Estimated by a model fitted to DFT

ZnO, copper-nickel pair (Cu_i–Ni_i) | ML-HSE06 hybrid DFT | binding energy E_b (Cu_i^{•} + Ni_i^{×} → (Cu_i-Ni_i)^{•}, isolated defects minus complex) 0.26 eV
alpha-quartz SiO2 (P3221, #154), iron-strontium pair (FeSi–SrSi) | ML-predicted HSE06 hybrid DFT | binding energy E_b (Fe_Si′ + Sr_Si′ → (Fe_Si-Sr_Si)′′, isolated defects minus complex) 0.14 eV
wurtzite AlN (P63mc), Ba on Al's site next to Y on Al's site | ML-estimated HSE06 hybrid DFT | binding energy E_b (Fermi level at the valence band maximum, isolated defects minus complex) 0 eV
hexagonal BN, boron-tin pair (BN–SnB) | ML-predicted HSE06 hybrid DFT | binding energy E_b (B_N^{×} + Sn_B^{•} → (B_N-Sn_B)^{•}, isolated defects minus complex) 1.73 eV
Si, indium-zinc pair (InSi–ZnSi) | ML-predicted HSE06 hybrid DFT | binding energy E_b (In_Si^{×} + Zn_Si^{×} → (In_Si-Zn_Si)^{×}, isolated defects minus complex) 1.47 eV
beta-Si3N4, beryllium-tin pair (BeSi–SnSi) | surrogate HSE06 hybrid DFT | binding energy E_b (Be_Si^{×} + Sn_Si^{×} → (Be_Si-Sn_Si)^{×}, isolated defects minus complex) 0.45 eV
InP, sodium-zinc pair (NaIn–ZnIn) | surrogate HSE06 hybrid DFT | binding energy E_b (Fermi level in the middle of the gap, isolated defects minus complex) -0.38 eV
ZnGaInO₄ (P2/m), boron on the zinc site paired with boron on the zinc site, ordered alloy phase | ML-predicted HSE06 hybrid DFT | binding energy E_b (neutral defects, isolated defects minus complex) 0.1 eV
sphalerite (ZnS), silver-silicon pair (AgZn–SiS) | surrogate HSE06 hybrid DFT | binding energy E_b (Ag_Zn′ + Si_S′ → (Ag_Zn-Si_S)′′, isolated defects minus complex) -0.13 eV
monoclinic Ga2O3, boron-carbon pair (BGa–CO) | ML-predicted HSE06 hybrid DFT | binding energy E_b (Fermi level in the middle of the gap, isolated defects minus complex) 1.54 eV
4H-SiC, tin-potassium pair (Sn_C–K_i) | surrogate HSE06 hybrid DFT | binding energy E_b (neutral defects, isolated defects minus complex) 0.3 eV
diamond (C), sulfur-beryllium pair (S_C–Be_i) | ML-predicted HSE06 hybrid DFT | binding energy E_b (S_C^{••} + Be_i^{•} → (S_C-Be_i)^{•••}, isolated defects minus complex) -2.27 eV
monoclinic ZrO2 (P21/c, #14), indium-silicon pair (InZr–SiO) | ML-HSE06 hybrid DFT | binding energy E_b (Fermi level at the conduction band minimum, isolated defects minus complex) 0.17 eV
HfZrO4 (Pc), Ca on Hf's site next to a vacancy of Zr, an ordered alloy | ML-predicted HSE06 hybrid DFT | binding energy E_b (neutral defects, isolated defects minus complex) 1.41 eV
MgO, nitrogen-niobium pair (NO–NbMg) | ML-estimated HSE06 hybrid DFT | binding energy E_b (Fermi level at the valence band maximum, isolated defects minus complex) -1.5 eV
Ge, tellurium-chlorine pair (Te_Ge–Cl_i) | estimated HSE06 hybrid DFT | binding energy E_b (Te_Ge^{••} + Cl_i^{×} + e⁻ → (Te_Ge-Cl_i)^{•}, isolated defects minus complex) 0.73 eV
GaN, carbon-niobium pair (CN–NbGa) | surrogate HSE06 hybrid DFT | binding energy E_b (Fermi level at the conduction band minimum, isolated defects minus complex) 0.3 eV
HfSiO4 (I41/amd), Al on Hf's site next to Ta on Hf's site | estimated HSE06 hybrid DFT | binding energy E_b (Al_Hf′ + Ta_Hf^{×} → (Al_Hf-Ta_Hf)′, isolated defects minus complex) 0.06 eV
monoclinic HfO2, arsenic-indium pair (AsO–InHf) | ML-HSE06 hybrid DFT | binding energy E_b (neutral defects, isolated defects minus complex) 2.58 eV
GaAs, rhenium-strontium pair (ReGa–SrGa) | estimated HSE06 hybrid DFT | binding energy E_b (Re_Ga^{•} + Sr_Ga′ → (Re_Ga-Sr_Ga)^{×}, isolated defects minus complex) 0.47 eV
cubic CaF2, silicon-zirconium pair (SiF–ZrCa) | ML-predicted HSE06 hybrid DFT | binding energy E_b (Si_F^{•••} + Zr_Ca^{••} → (Si_F-Zr_Ca)^{•••••}, isolated defects minus complex) -0.92 eV
cubic Cu2O (Pn-3m, #224), magnesium-titanium pair (MgCu–TiCu) | surrogate HSE06 hybrid DFT | binding energy E_b (Mg_Cu^{•} + Ti_Cu^{•} → (Mg_Cu-Ti_Cu)^{••}, isolated defects minus complex) -0.26 eV
cubic Y2O3 (Ia-3, #206), sodium-zinc pair (NaY–ZnY) | ML-HSE06 hybrid DFT | binding energy E_b (Na_Y^{×} + Zn_Y^{×} → (Na_Y-Zn_Y)^{×}, isolated defects minus complex) 1.21 eV
cubic Sc2O3 (Ia-3, #206), beryllium-carbon pair (BeSc–CO) | surrogate HSE06 hybrid DFT | binding energy E_b (Be_Sc′ + C_O^{×} → (Be_Sc-C_O)′, isolated defects minus complex) 1.12 eV